Every entry in this file is a machine-learned estimate of what the listed functional would return, not a calculated or measured result. Some random noise has been added.

The total complex binding energy (summed formation energies of the neutral constituents minus that of the neutral cluster) obtained with surrogate HSE06 for a vacant site bordered by one Sn and three Bi in substitutional positions in elemental silicon (Si) is 6.01 eV.
The attachment energy (one extra neutral interstitial joining a neutral cluster, positive if bound) that surrogate HSE06 assigns to a single Cr interstitial trapped by a vacancy with four Ga on neighbouring lattice sites in diamond cubic Si (Fd-3m) is 2.10 eV.
Within the surrogate HSE06 approximation, the E$_{b}$ for neutral defects (positive means attraction) for the H$_{\mathrm{Si}}$–Fe$_{\mathrm{Ge}}$ pair in zinc blende Si$_{0.5}$Ge$_{0.5}$ (an ordered alloy) takes the value 1.3 eV.
Turning to a single Al interstitial added to a single TeV defect in α-germanium, the surrogate HSE06 trap binding energy (last interstitial only, all species neutral, positive if trapped) amounts to about 4.4 eV.
